Task: estimate the ML-r2SCAN result for BaSr₃Pd₈ (R3m).
Answer: interband ε2 (1 eV) 23.0

Task: estimate the ML-r2SCAN result for Fe₇Pd₂Pt₂ (P6̄m2).
Answer: interband ε2 (1 eV) 31.9

Task: estimate the ML-r2SCAN result for Ce₁₂Co₂Cu₄Sn₁₅ (R3m).
Answer: interband ε2 (1 eV) 28.1

Task: estimate the ML-r2SCAN result for Ca₃ScCo₈ (R3m).
Answer: interband ε2 (1 eV) 43.7

Q: What does ML-r2SCAN give for Mg₆Zn₁₀B₅Ir₃Pd₆ (P2₁/m)?
A: The interband ε2 (1 eV) is 39.3.

Q: What does ML-r2SCAN give for CsPd₂Al₃ (P6/mmm)?
A: The interband ε2 (1 eV) is 22.2.

Task: estimate the ML-r2SCAN result for IrV₂Zn₃ (P4/mmm).
Answer: interband ε2 (1 eV) 34.3

Q: What does ML-r2SCAN give for Cu₅Au₆In (P2/m)?
A: The interband ε2 (1 eV) is 9.6.

Q: What does ML-r2SCAN give for Mg₂WB₆ (P6/mmm)?
A: The interband ε2 (1 eV) is 8.5.

Task: estimate the ML-r2SCAN result for YCrAs₄ (Pbam).
Answer: interband ε2 (1 eV) 22.1

Q: What does ML-r2SCAN give for Ca₆PtAu (Amm2)?
A: The interband ε2 (1 eV) is 29.0.

Task: estimate the ML-r2SCAN result for Ca27Zn36Ag2Ge12 (I4/m).
Answer: interband ε2 (1 eV) 32.4

Task: estimate the ML-r2SCAN result for Si₆Mo₂Rh (P1̄).
Answer: interband ε2 (1 eV) 9.4

Task: estimate the ML-r2SCAN result for Ti5NbPt4 (P4/mmm).
Answer: interband ε2 (1 eV) 46.8

Q: What does ML-r2SCAN give for Cr₇GaCu₄Pd₂₄ (R3)?
A: The interband ε2 (1 eV) is 49.4.

Q: What does ML-r2SCAN give for CeNi₂Ge₂ (I4/mmm)?
A: The interband ε2 (1 eV) is 26.9.

Q: What does ML-r2SCAN give for SrMg₁₁Ag (C2/m)?
A: The interband ε2 (1 eV) is 46.1.

Task: estimate the ML-r2SCAN result for Pt₃NiB (C2/m).
Answer: interband ε2 (1 eV) 44.9

Task: estimate the ML-r2SCAN result for Sr₃Au₄Zn₄ (Immm).
Answer: interband ε2 (1 eV) 32.7

Task: estimate the ML-r2SCAN+rVV10 result for Y₂Cr₂TeS (P4mm).
Answer: interband ε2 (1 eV) 17.1

Q: What does ML-r2SCAN give for NbIr₆Au₅ (Cmmm)?
A: The interband ε2 (1 eV) is 62.

Q: What does ML-r2SCAN give for Mg16Zn6Pt6Au3 (I4/mmm)?
A: The interband ε2 (1 eV) is 47.7.

Task: estimate the ML-r2SCAN result for Y4Sn18HPd8C4 (P-6m2).
Answer: interband ε2 (1 eV) 37.7

Task: estimate the ML-r2SCAN result for Al₂AgGe₄Au (P312).
Answer: interband ε2 (1 eV) 24.2

Q: What does ML-r2SCAN give for Ir₅Mg₆ (Immm)?
A: The interband ε2 (1 eV) is 30.8.

Task: estimate the ML-r2SCAN result for Nb₅Zn (P4/mmm).
Answer: interband ε2 (1 eV) 49.7

Q: What does ML-r2SCAN give for Ti₈GaSn₅N₄ (P6/mmm)?
A: The interband ε2 (1 eV) is 31.1.

Task: estimate the ML-r2SCAN result for Pd2AuAg2 (C2/c).
Answer: interband ε2 (1 eV) 24.6

Q: What does ML-r2SCAN give for BaMg2GeNi (I4mm)?
A: The interband ε2 (1 eV) is 19.6.

Task: estimate the ML-r2SCAN result for Ti₃PbO (Pm3̄m).
Answer: interband ε2 (1 eV) 33.7

Q: What does ML-r2SCAN give for Sr₂LaZrAs₂Pt₂ (P6̄2m)?
A: The interband ε2 (1 eV) is 10.3.

Q: What does ML-r2SCAN give for CdSiFe (Imma)?
A: The interband ε2 (1 eV) is 32.0.